Estimated by a model fitted to DFT

1. HgIn (10-14) on top of HoAs (100): ML-estimated r2SCAN+rVV10 work of separation 1.09 J/m²
2. Cr3Si (111) on top of TmIn3 (111): ML-estimated r2SCAN+rVV10 work of separation 3.22 J/m²
3. Fm-3m Pt(111) on Fm-3m Co2FeAl(111): ML-estimated r2SCAN+rVV10 work of separation 4.38 J/m²
4. Ti3Se4 (10-10) on top of CdBr2 (0001) [4H polytype]: ML-estimated r2SCAN+rVV10 (remark: this method failed a lab check: work of separation) work of separation 0.55 J/m²
5. Pd3Te2 (110) on top of Ag3PSe4 (010): ML-estimated r2SCAN+rVV10 (remark: this method failed a lab check: work of separation) work of separation 0.83 J/m²
6. Pnma NiSi(001) on Pm-3m SrTl(100): ML-estimated r2SCAN+rVV10 work of separation 2.11 J/m²
7. CaMg2As2 (0001) on top of cubic LaAlO3 (110): ML-estimated r2SCAN+rVV10 work of separation 1.07 J/m²
8. KBr (100) on top of Y2Ge2O7 (001): ML-estimated r2SCAN+rVV10 work of separation 0.61 J/m²